Rough figures, taken from calculations and perturbed at random

compound  symmetry  system  functional  remark  result
monoclinic HfO2  P21/c  S_O-V_Hf complex  approximate HSE06  S_O–v_Hf can rearrange into a lower defect; the host may rearrange around v_Hf(-2)  pair binding energy (S_O(0) + v_Hf(-2) → S_O–v_Hf(-2)) 4.38 eV
HfSiO4  I41/amd  V_O-V_O pair  approximate HSE06  -  +4/+2 transition level relative to the CBM (downward) 3.55 eV
wurtzite AlN  -  N vacancy as a nearest neighbour of a single Ga atom replacing Al  approximate HSE06  -  energy gain upon Ga_Al(0) + v_N(0) → Ga_Al–v_N(0) 0.94 eV
β-Ga2O3  -  nearest-neighbour configuration of Li substituting for Ga and Li on the Ga sublattice  approximate HSE06  the host may rearrange around Li_Ga–Li_Ga(+2); the host may rearrange around Li_Ga–Li_Ga(+1)  +2/+1 level below the conduction band minimum 3.62 eV